Values estimated by a neural network for real and hypothetical materials (not first-principles results):

With ML-r2SCAN with hybrid band edges, we obtain for amorphous Al2Sr2O5 on Ge (remark: a learned potential made the glass; this method failed a lab check) an electron barrier of 2.59 eV.
With ML-r2SCAN with hybrid band edges, we obtain for Si0.8Al0.2O1.63N0.18/1L-WSe2 (remark: a learned potential made the glass; this method failed a lab check) an electron barrier of 2.04 eV.
Calculations on La0.8Y0.2O1.29N0.14/4H-SiC with ML-r2SCAN with hybrid band edges (remark: a learned potential made the glass; this method failed a lab check) yield an electron barrier of -0.05 eV.
Calculations on amorphous Ca0.9Al0.1O1.05 on InGaSb2 with ML-r2SCAN with hybrid band edges (remark: a learned potential made the glass; this method failed a lab check) yield an electron barrier of 2.49 eV.
With ML-r2SCAN with hybrid band edges, we obtain for B0.7Mg0.3O0.82N0.35/GaN (remark: a learned potential made the glass; this method failed a lab check) an electron barrier of 3.43 eV.
Calculations on GaYO3/GaN with ML-r2SCAN with hybrid band edges (remark: a learned potential made the glass; this method failed a lab check) yield an electron barrier of 0.98 eV.
Calculations on Si0.7Al0.3O1.13N0.48/4H-SiC with ML-r2SCAN with hybrid band edges (remark: a learned potential made the glass; this method failed a lab check) yield an electron barrier of 1.95 eV.
Calculations on Zr0.9Ho0.1O1.19N0.51/GaN with ML-r2SCAN with hybrid band edges (remark: a learned potential made the glass; this method failed a lab check; 4f levels left out) yield an electron barrier of 0.66 eV.
With ML-r2SCAN with hybrid band edges, we obtain for Be0.6Zr0.4O1.4/GaN (remark: a learned potential made the glass; this method failed a lab check) an electron barrier of 1.92 eV.
With ML-r2SCAN with hybrid band edges, we obtain for SnTiO3/GaN (remark: a learned potential made the glass; this method failed a lab check) an electron barrier of 0.19 eV.
With ML-r2SCAN with hybrid band edges, we obtain for Nb0.9Zr0.1O2.45/GaN (remark: a learned potential made the glass; this method failed a lab check) an electron barrier of 0.80 eV.
Calculations on La0.6B0.4O1.5/Si with ML-r2SCAN with hybrid band edges (remark: a learned potential made the glass; this method failed a lab check) yield an electron barrier of 2.36 eV.
Calculations on Al0.9Mg0.1O0.88N0.38/GaN with ML-r2SCAN with hybrid band edges (remark: a learned potential made the glass; this method failed a lab check) yield an electron barrier of 1.84 eV.
Calculations on In2Si2O7/4H-SiC with ML-r2SCAN with hybrid band edges (remark: a learned potential made the glass; this method failed a lab check) yield an electron barrier of -0.76 eV.
With ML-r2SCAN with hybrid band edges, we obtain for Ga0.5Si0.5O1.5N0.17/GaN (remark: a learned potential made the glass; this method failed a lab check) an electron barrier of 1.95 eV.
With ML-r2SCAN with hybrid band edges, we obtain for Al0.6Ti0.4O1.7/4H-SiC (remark: a learned potential made the glass; this method failed a lab check) an electron barrier of 0.12 eV.
With ML-r2SCAN with hybrid band edges, we obtain for Ta0.8Al0.2O2.3/GaAs (remark: a learned potential made the glass; this method failed a lab check) an electron barrier of 1.29 eV.
With ML-r2SCAN with hybrid band edges, we obtain for Sc0.8Si0.2O1.37N0.15/Si (remark: a learned potential made the glass; this method failed a lab check) an electron barrier of 1.68 eV.
With ML-r2SCAN with hybrid band edges, we obtain for Pr2Zn2O5/GaN (remark: a learned potential made the glass; this method failed a lab check; 4f levels left out) an electron barrier of 0.55 eV.
Calculations on amorphous Hf0.8Ba0.2O1.8 on GaN with ML-r2SCAN with hybrid band edges (remark: a learned potential made the glass; this method failed a lab check) yield an electron barrier of 1.99 eV.
Calculations on Ho0.5Zr0.5O1.5N0.17/1L-WSe2 with ML-r2SCAN with hybrid band edges (remark: a learned potential made the glass; this method failed a lab check; 4f levels left out) yield an electron barrier of 2.13 eV.
With ML-r2SCAN with hybrid band edges, we obtain for Si0.7Zr0.3O2/SiGe3 (remark: a learned potential made the glass; this method failed a lab check) an electron barrier of 3.19 eV.
Calculations on amorphous Hf0.6Tb0.4O1.8 on GaN with ML-r2SCAN with hybrid band edges (remark: a learned potential made the glass; this method failed a lab check; 4f levels left out) yield an electron barrier of 1.74 eV.
With ML-r2SCAN with hybrid band edges, we obtain for Tm0.6Hf0.4O1.7/SiGe3 (remark: a learned potential made the glass; this method failed a lab check; 4f levels left out) an electron barrier of 2.49 eV.